# Output of a DFT surrogate for known or invented materials

At the ML-r2SCAN+rVV10 with HSE06 band edges level, the double perovskite Ca3WO6(010)/tetragonal K2MgH4(001) interface shows a band offset CBM(film) − CBM(substrate) of -1.61 eV.
According to ML-r2SCAN+rVV10 with HSE06 band edges, the cubic KCl(110)/rhombohedral Ge4As2Te7(0001) interface has a band offset CBM(film) − CBM(substrate) of 3.57 eV.
According to ML-r2SCAN+rVV10 with HSE06 band edges, the tetragonal BiOI(001)/hexagonal BaAgSb(10-12) interface has a band offset CBM(film) − CBM(substrate) of -1.13 eV.
At the ML-r2SCAN+rVV10 with HSE06 band edges level, the tetragonal BaSe3(101)/hexagonal Sc2O2S(0001) interface shows a band offset CBM(film) − CBM(substrate) of -0.85 eV.
According to ML-r2SCAN+rVV10 with HSE06 band edges, the tetragonal MnO2(100)/hexagonal ZnO(11-20) interface has a band offset CBM(film) − CBM(substrate) of -1.09 eV.
According to ML-r2SCAN+rVV10 with HSE06 band edges, the tetragonal AgAuF4(112)/hexagonal MoS2(0001) interface has a band offset CBM(film) − CBM(substrate) of -0.61 eV.
At the ML-r2SCAN+rVV10 with HSE06 band edges level, Pnma GaO2H(100) on P2/c InNbO4(010) shows a band offset CBM(film) − CBM(substrate) of 0.01 eV.
At the ML-r2SCAN+rVV10 with HSE06 band edges level, the rutile-type CoF2(100)/orthorhombic perovskite BaTiO3(010) interface shows a band offset CBM(film) − CBM(substrate) of 1.63 eV.